Estimates for ideal, clean interfaces

1. CuAu(101) on a PbF2(110) substrate: ML-predicted r2SCAN+rVV10 (remark: this method failed a lab check: a work of adhesion's change between two substrates) work of separation (WoS) 0.49 J m⁻²
2. SnO(001)/InAs(100) interface: ML-predicted r2SCAN+rVV10 work of interfacial separation 0.44 J m⁻²
3. Nb3Se4(10-10)/CuGaSe2(101) interface: ML-predicted r2SCAN+rVV10 (remark: this method failed a lab check: work of separation) work of interfacial separation 0.92 J m⁻²
4. P63/mmc Sm(0001) on P-62m Pd2Si(0001): ML-predicted r2SCAN+rVV10 work of interfacial separation 3.42 J m⁻²